Estimated by a model fitted to DFT

InGaZnO4 (P2/m), Y on Zn's site next to a vacancy of In, an ordered alloy / ML-estimated HSE06 hybrid DFT / E_b ((Y_Zn-Vac_In)• formed from Y_Zn• + Vac_In×, energy cost of separating the pair) 0.37 eV
m-HfO2, Li-Se pair (Li_Hf–Se_O) / ML-estimated HSE06 hybrid DFT (remark: shallow levels aren't counted) / transition level (+/-) above E_v 2.4 eV
Si, Cr-Li pair (Cr_i–Li_i) / surrogate HSE06 hybrid DFT (remark: shallow levels aren't counted) / double donor level (2+/+) above E_v 0.63 eV
4H-SiC (#186), substitutional Na impurity at the C site complexed with an interstitial vanadium atom / ML-predicted HSE06 hybrid DFT / E_b (Fermi level at the valence band maximum, energy cost of separating the pair) -0.35 eV
α-Al2O3 (#167), Ga-Sn pair (Ga_Al–Sn_Al) / surrogate HSE06 hybrid DFT (remark: shallow levels aren't counted) / transition level (+/-) above E_v 5.77 eV
α-quartz SiO2 (P3221), interstitial H next to interstitial Na / ML-HSE06 hybrid DFT (remark: shallow levels aren't counted) / transition level (2+/0) above E_v 3.68 eV
monoclinic ZrO2, La-Mn pair (La_Zr–Mn_Zr) / ML-estimated HSE06 hybrid DFT / E_b ((La_Zr-Mn_Zr)•• formed from La_Zr× + Mn_Zr••, energy cost of separating the pair) 0.5 eV
Ga1 N1, Ga-O pair (Ga_i–O_i) / ML-predicted HSE06 hybrid DFT / E_b ((Ga_i-O_i)′ formed from Ga_i• + O_i′′, energy cost of separating the pair) 1.94 eV
monoclinic Ga2O3, Ba-Zn pair (Ba_Ga–Zn_Ga) / ML-HSE06 hybrid DFT / E_b ((Ba_Ga-Zn_Ga)′′ formed from Ba_Ga′ + Zn_Ga′, energy cost of separating the pair) -0.27 eV
Y2O3 (Ia-3), Cd migration by the interstitial mechanism, bixbyite, charge +2 / surrogate HSE06 hybrid DFT / migration barrier 1.09 eV
ZnO (P63mc), C migration by the interstitial mechanism, wurtzite, charge -2 / surrogate HSE06 hybrid DFT / migration barrier 1.54 eV
ordered Hf0.5Zr0.5O2 (#7), Na-W pair (Na_Hf–W_Hf), an ordered alloy / estimated HSE06 hybrid DFT / E_b ((Na_Hf-W_Hf)• formed from Na_Hf′ + W_Hf••, energy cost of separating the pair) 0.69 eV
zinc-blende Si0.5Ge0.5 (#216), vacancy-N pair (Vac_Ge–N_i), an ordered alloy / estimated HSE06 hybrid DFT (remark: shallow levels aren't counted) / donor level (+/0) above E_v 0.11 eV